# Machine-learning estimates for real and hypothetical materials (not simulated directly)

CsVO2(SO4) in P1, #1 was studied in ML-r²SCAN shifted to the HSE06 gap, where its refractive index at 589 nm equals 1.82. GdBrCl2 in Cm, #8 was studied in ML-r²SCAN+rVV10 shifted to the HSE06 gap, where its refractive index at 589 nm equals 1.83. Within ML-r²SCAN shifted to the HSE06 gap + SOC, Li2PbGeS4 in I-42m, #121 is found to have a refractive index at 589 nm of 2.96. Within ML-r²SCAN+rVV10 shifted to the HSE06 gap, C14H13NO6Zn in P-1, #2 is found to have a refractive index at 589 nm of 1.79. LiTiRuO4 in P4122 was studied in ML-r²SCAN+U, where its refractive index at 589 nm equals 2.53. Within ML-r²SCAN+U shifted to the HSE06 gap, NaTaSiO5 in C2/c, #15 is found to have a refractive index at 589 nm of 1.86. Within ML-r²SCAN shifted to the HSE06 gap, SrCaAc4Ir2O12 in P21 is found to have a refractive index at 589 nm of 1.99. K3At2Br in P21 was studied in an ML model of an independent-particle absorption spectrum (r²SCAN, shifted to HSE06's gap), where its refractive index at 589 nm equals 1.79. Within ML-r²SCAN shifted to the HSE06 gap, the lithium calcium plutonium oxide LiCaPuO5 in C2/c, #15 is found to have a refractive index at 589 nm of 2.19. Within ML-r²SCAN+U shifted to the HSE06 gap, Pb(VO)2(AsO4)2 in P21/c is found to have a refractive index at 589 nm of 2.11. the strontium iridium magnesium oxide SrIrMgO6 in C2, #5 was studied in ML-r²SCAN shifted to the HSE06 gap, where its refractive index at 589 nm equals 2.63. C10H6Al6O3 in P-1, #2 was studied in ML-r²SCAN+rVV10 shifted to the HSE06 gap, where its refractive index at 589 nm equals 2.04. Within ML-r²SCAN+rVV10 shifted to the HSE06 gap, the cesium strontium uranium selenide Cs2SrUSe4 in P2/m, #10 is found to have a refractive index at 589 nm of 2.24. Sr2ZnBr3F3 in P21/c, #14 was studied in ML-r²SCAN shifted to the HSE06 gap + SOC, where its refractive index at 589 nm equals 1.78. Within ML-r²SCAN+rVV10 shifted to the HSE06 gap, SrLi2GeSe4 in Pmn21, #31 is found to have a refractive index at 589 nm of 2.41. Within ML-r²SCAN shifted to the HSE06 gap, K2SbO2(OH) in Cc is found to have a refractive index at 589 nm of 1.78. Within ML-r²SCAN+U shifted to the HSE06 gap, the cesium rhenium fluoride Cs3ReF7 in P4/mbm, #127 is found to have a refractive index at 589 nm of 1.55. the potassium lithium neptunium oxide KLi2NpO5 in Immm, #71 was studied in ML-r²SCAN shifted to the HSE06 gap, where its refractive index at 589 nm equals 2.01. the potassium silver sulfide K2Ag4S3 in C2/m, #12 was studied in ML-r²SCAN shifted to the HSE06 gap, where its refractive index at 589 nm equals 2.64. Within ML-r²SCAN+rVV10 shifted to the HSE06 gap, Cs2TiTeS2 in Cmcm, #63 is found to have a refractive index at 589 nm of 2.80. HgCl(TiO3)2 in R-3c, #167 was studied in ML-r²SCAN shifted to the HSE06 gap, where its refractive index at 589 nm equals 2.52. Nb2Cd3TeP2O16 in C2 was studied in ML-r²SCAN shifted to the HSE06 gap, where its refractive index at 589 nm equals 2.00. Within ML-r²SCAN shifted to the HSE06 gap, Ni2O(MoO4) in Pnnm, #58 is found to have a refractive index at 589 nm of 2.31. the strontium uranium oxide SrUO4 in Pbcm, #57 was studied in ML-r²SCAN shifted to the HSE06 gap, where its refractive index at 589 nm equals 2.06.